Estimates, from a fitted model

For each compound: ML-estimated shear modulus [GPa]; ML-estimated Debye temperature [kelvin]; ML-estimated thermal conductivity [W/(m K)]; ML-estimated bulk modulus K [GPa]
Co3SiBr10 = 7.6 143 0.89 13.9
AlV3Ga5Pd2 = 72 389 2.97 142
ZrNbAu = 56 261 21.6 152
Co3N (Pnma) = 78 428 6.9 206
BaNi(CO3)2 = 33 391 2.73 72
Pr2MgZrO6 = 80 476 3.01 146
Ti2PO (P6_3/mmc) = 100 606 17.0 173
Zn2.925Ca0.081Mg0.0518Ni0.0173Al1.9Si3O12 = 90 693 3.71 180
CRuTa2 = 130 391 33.4 287
CaGe0.5Si0.5O3 = 90 655 3.54 153
VGa2 = 75 409 5.4 110
K2ZnO2 = 19 309 2.47 48.4
LiPrF4 (I4_1/a) = 34 371 3.87 76
KHoSe2 (R-3m) = 25 237 2.86 40.4
Ca5Co3O8 = 65 485 4.07 118
KMn0.08Ni0.92F3 (Pm-3m) = 42 465 4.51 81
Ca2PtSiO6 = 90 526 4.53 180
Tb3Nb3CuS2O19 = 44 397 2.08 89
LiCdInSe3 = 15 202 2.25 39.6
Na2NClO3 = 12 300 1.48 24.0
Dy6PtC3S5 = 47 284 2.42 101
Mg0.2Bi0.8 = 12 109 9.0 38.8
GaFeNi = 54 341 15.1 141
Sn2BO = 30 246 23.7 65